Surrogate-model predictions

Ni₃S₂(10-11) on top of GaP(110) by estimated r²SCAN+rVV10 (remark: this method failed a lab check: work of separation) -> work of separation 0.81 J/m²
In(101) on top of VB(001) by estimated r²SCAN+rVV10 -> work of separation 2.45 J/m²
HoTl(100) on top of VFeSb(100) by estimated r²SCAN+rVV10 (remark: this method failed a lab check: work of separation) -> work of separation 3.15 J/m²
Fm-3m La(100) on Pbca HfO2(010) by estimated r²SCAN+rVV10 (remark: this method failed a lab check: work of separation) -> work of separation 2.56 J/m²
Ni₃S₂(10-11) on top of BaSrTi₂O₆(110) [perovskite (100)] by estimated r²SCAN+rVV10 (remark: this method failed a lab check: work of separation) -> work of separation 1.19 J/m²
Pm-3m VIr3(110) on P42/mnm TiO2(110) by estimated r²SCAN+rVV10 (remark: this method failed a lab check: work of separation) -> work of separation 1.66 J/m²
YCu₅(10-10) on top of MgCN₂(01-12) by estimated r²SCAN+rVV10 (remark: this method failed a lab check: work of separation) -> work of separation 1.08 J/m²
YH₂(111) on top of CuTe(001) by estimated r²SCAN+rVV10 -> work of separation 1.05 J/m²
Ir₃Ge₇(100) on top of LaCuO₃(01-12) by estimated r²SCAN+rVV10 -> work of separation 3.05 J/m²
TiIr₃(110) on top of MgF₂(110) by estimated r²SCAN+rVV10 (remark: this method failed a lab check: work of separation) -> work of separation 0.79 J/m²
Ru₅Si₃(110) on top of CuInSe₂(110) by estimated r²SCAN+rVV10 (remark: this method failed a lab check: work of separation) -> work of separation 2.23 J/m²
Cmcm HfSi2(010) on P63/mmc Lu(10-10) by estimated r²SCAN+rVV10 -> work of separation 3.52 J/m²
BaF₂(111) on top of AlP(110) by estimated r²SCAN+rVV10 -> work of separation 1.09 J/m²
interface between Os(0001) and α-MoB-type MoB(110) by estimated r²SCAN+rVV10 (remark: this method has passed no lab check, and failed one on pairs that react) -> work of separation 4.72 J/m²
Mg(0001) on top of MnPt(110) by estimated r²SCAN+rVV10 -> work of separation 2.79 J/m²
R-3c IrF3(10-11) on Fm-3m SrTe(100) by estimated r²SCAN+rVV10 -> work of separation 1.51 J/m²
Nb₅Se₄(110) on top of GaF₃(01-12) by estimated r²SCAN+rVV10 (remark: this method failed a lab check: work of separation) -> work of separation 0.62 J/m²
BaPd(010) on top of YbHg(100) by estimated r²SCAN+rVV10 -> work of separation 1.4 J/m²
R-3m Ba2PCl(0001) on P-3m1 SnSe2(0001) by estimated r²SCAN+rVV10 -> work of separation 0.19 J/m²
Cmcm YSi(001) on P63/mmc PtSb(10-10) by estimated r²SCAN+rVV10 -> work of separation 2.04 J/m²
P63/mmc Mg(0001) on R32 Ni3Se2(11-20) by estimated r²SCAN+rVV10 -> work of separation 2.38 J/m²
LiO(11-20) on top of SrTiO₃(110) by estimated r²SCAN+rVV10 -> work of separation 1.71 J/m²
P63/mmc NiSb(10-10) on I-42d CuGaS2(110) by estimated r²SCAN+rVV10 (remark: this method failed a lab check: work of separation) -> work of separation 0.88 J/m²
LaPb₃(111) on top of hexagonal Co(0001) by estimated r²SCAN+rVV10 -> work of separation 2.5 J/m²